Surrogate-model predictions

[ML-HSE06] 4H-SiC (P63mc), N on C's site next to Sn on Si's site: association energy (N_C⁺ + Sn_Si⁰ + 2 e⁻ -> (N_C-Sn_Si)⁻, energy cost of separating the pair) = 0.52 eV